Estimates for ideal, clean interfaces

Within ML-estimated r2SCAN+rVV10, Fm-3m HoTe(100) on P21/c Co2Al9(001) is found to have a W_sep of 1.76 J/m^2.
Within ML-estimated r2SCAN+rVV10, ScGe(010) on an Er2O2Se(0001) substrate (remark: this method failed a lab check: work of separation) is found to have a W_sep of 1.45 J/m^2.
Within ML-estimated r2SCAN+rVV10, HoTe(100) on a ZrC(100) substrate is found to have a W_sep of 1.18 J/m^2.
Within ML-estimated r2SCAN+rVV10, Ti3Al(10-10) on a TbHg(100) substrate is found to have a W_sep of 3.1 J/m^2.
Within ML-estimated r2SCAN+rVV10, Ta5N6(0001) on a TlSbTe2(0001) substrate (remark: this method failed a lab check: work of separation) is found to have a W_sep of 1.57 J/m^2.
Within ML-estimated r2SCAN+rVV10, Ga(001) on a FeCo(110) substrate is found to have a W_sep of 3.16 J/m^2.
Pd(100) on a CuAl2(101) substrate was studied in ML-estimated r2SCAN+rVV10, where its W_sep equals 4.37 J/m^2.
Within ML-estimated r2SCAN+rVV10, WSi2(001) on a Fe3Al2Si4(010) substrate is found to have a W_sep of 2.95 J/m^2.
Within ML-estimated r2SCAN+rVV10, P42/mnm MnF2(100) on Fm-3m NaF(100) is found to have a W_sep of 0.49 J/m^2.
CoPt(101) on a NaN3(11-20) substrate was studied in ML-estimated r2SCAN+rVV10 (remark: this method failed a lab check: work of separation), where its W_sep equals 0.63 J/m^2.
Within ML-estimated r2SCAN+rVV10, PtTe(0001) on a HgF2(111) substrate (remark: this method failed a lab check: work of separation) is found to have a W_sep of 0.79 J/m^2.
TaTe4(100) on a PdTe2(0001) substrate was studied in ML-estimated r2SCAN+rVV10, where its W_sep equals 0.37 J/m^2.
Within ML-estimated r2SCAN+rVV10, P63/mmc Co(0001) on I4/m Ba2CaWO6(110) (remark: this method failed a lab check: work of separation) is found to have a W_sep of 1.14 J/m^2.
YScO3(110) on a WS2(0001) substrate was studied in ML-estimated r2SCAN+rVV10, where its W_sep equals 0.34 J/m^2.
Within ML-estimated r2SCAN+rVV10, YPt3(111) on a NiSb2(010) substrate is found to have a W_sep of 2.3 J/m^2.
Within ML-estimated r2SCAN+rVV10, In(101) on a Ti3AlN(110) substrate is found to have a W_sep of 2.84 J/m^2.
Within ML-estimated r2SCAN+rVV10, Sb(0001) on a K2PtCl6(111) substrate (remark: this method failed a lab check: work of separation) is found to have a W_sep of 0.27 J/m^2.
Within ML-estimated r2SCAN+rVV10, Hf3AlN(001) on a fcc Co(111) substrate is found to have a W_sep of 3.87 J/m^2.
Within ML-estimated r2SCAN+rVV10, MnPd(110) on a SrS(100) substrate (remark: this method failed a lab check: work of separation) is found to have a W_sep of 0.86 J/m^2.
ScB2(11-20) on a SrZnO2(001) substrate was studied in ML-estimated r2SCAN+rVV10 (remark: this method failed a lab check: work of separation), where its W_sep equals 2 J/m^2.
Within ML-estimated r2SCAN+rVV10, Cu2ZnSnS4(100) on a BiGaO3(001) substrate is found to have a W_sep of 0.86 J/m^2.
P42/mnm MoO2(101) on P63/mmc TiSe(10-10) was studied in ML-estimated r2SCAN+rVV10, where its W_sep equals 1.06 J/m^2.
Tm(0001) on a V2B3(111) substrate was studied in ML-estimated r2SCAN+rVV10, where its W_sep equals 3.89 J/m^2.
Within ML-estimated r2SCAN+rVV10, F-43m AlAs(111)A on P63mc CdS(0001)A is found to have a W_sep of 1.35 J/m^2.